Surrogate-model predictions

Formula; Functional; Remark; Work of separation [J/m^2]
Ti (0001)/AcOBr (001); estimated r2SCAN+rVV10; this method failed a lab check: work of separation; 0.64
RhTe (10-10)/TiSi2 (001) (Fddd); estimated r2SCAN+rVV10; -; 2.06